Note: every value here is a machine-learned estimate of the named method's result; none was calculated or measured. Some random noise has been added.

We consider Al on Ce's site next to F on O's site in ceria (CeO2) (Fm-3m), for which the ML-DFT-HSE06 E_bind (neutral pair from neutral constituents, energy released on pairing) is 1.6 eV.
The table lists the ML-DFT-HSE06 binding energy (energy released on pairing) for neutral pair from neutral constituents for a vacancy of O next to interstitial Ag in ceria (CeO2) (Fm-3m) as 1.5 eV.
Applied to a defect pair of the vanadium interstitial and the C interstitial in alpha-alumina (#167), ML-DFT-HSE06 gives the E_b (positive = bound) for neutral defects as 4.78 eV.
Here the binding energy (positive if they attract) (between neutral defects) for a pair made of interstitial sulfur and tungsten replacing copper in cuprite (cuprous oxide) is given by ML-DFT-HSE06 as 3.4 eV.
The pairing energy for neutral pair from neutral constituents (> 0 is attractive) that ML-DFT-HSE06 assigns to Zn on the Al site adjacent to a Mn interstitial defect in corundum (aluminium oxide) is about 6.4 eV.
